Estimated by a model fitted to DFT

## corundum (aluminum oxide), sodium–antimony complex (NaAl–SbAl)
estimated HSE06 results
binding energy ((Na_Al-Sb_Al)^• from Na_Al′ + Sb_Al^••, positive means attraction): 1.34 eV

## monoclinic HfO2 (P21/c), Re on Hf's site next to Si on Hf's site
ML-HSE06 results
binding energy ((Re_Hf-Si_Hf)′′ from Re_Hf′ + Si_Hf′, positive means attraction): 0.16 eV